Compound	Space group	Case	Theory	E_vac − E_VBM [eV]
AlGa7Sb8(1 0 0) surface	F-43m, cubic	-	ML-DFT (r2SCAN)	4.6
Co2Ge3O8	Pmn21	(010) surface	ML-DFT (r2SCAN)	5.8